formula	symmetry	method	maximum theoretical PV efficiency for a 0.5-micrometer-thick absorber (direct absorption only) [%]
C15H21NTe3	P21	ML-r2SCAN+rVV10 shifted to the HSE06 gap	11
C10H6N2S2	C2/c, #15	ML-r2SCAN+rVV10 shifted to the HSE06 gap	2
Al5AgS8	R-3m, #166	ML-r2SCAN+rVV10 shifted to the HSE06 gap	6
Li5AlH2F6	P4332	ML-r2SCAN shifted to the HSE06 gap	0